Within ML-HSE06, Li₃Mn₂Al₃O₈ [F4̄3m] is found to have an estimated energy gap of 3.6 eV.
Within ML-r2SCAN with hybrid band edges, amorphous Ga0.6B0.4O1.09N0.27 on 4H-SiC (remark: a learned potential made the glass; this method failed a lab check) is found to have a conduction band offset ΔEc (positive if lower in the semiconductor) of 0.1 eV.